Estimates, from a fitted model

Columns: ML-estimated compression modulus [GPa]; ML-estimated heat of formation [eV/atom]
HfTl 90 -0.14
FeLu3O6 170 -3.3
Sb3Te4 36 -0.12
F4FeH24N2O14S2 23 -1.1
Ti4GaN3 [P63/mmc] 220 -1.6
Ca2Ru11Ta5Y24 73 -0.27
Br3Mn8O10 60 -1.8
LiAlF4 (lithium aluminum tetrafluoride) 77 -3.7
Mn3Si4F22 24 -3.3
NaSnTe 23 -0.59
Tb2S0.45O2.55 140 -3.8
MgZnAsF [P4/nmm] 68 -1.6
Bi0.5Ho1.5Ti2O7 180 -3.3
Eu0.84Ba0.16O 100 -3.1
CoSbPd 140 -0.31
HfMg7P2 60 -0.40
La3Pd4 77 -0.9
As2Mn4O9 100 -1.9
Ca3Fe2O6 140 -2.6
Be22InNi2PtZr2 150 -0.30
CaPd3S4 110 -0.9
Mg0.16Fe1.84SiO4 140 -2.3
RbBiO(AsO4)H 39 -1.5
I3O9Yb 44 -1.1
Ta0.96Nb0.04N0.99 340 -1.2
SbO2F 64 -1.8
Li2PdBi 63 -0.57
cubic BaCsF3 [No. 221] 37 -3.6
triclinic Fe3Ga2Si3 [No. 2] 150 -0.31
C5NiO10Tm 55 -1.7
CaNa2O6Ti2 90 -3.0
BHg2 59 0.22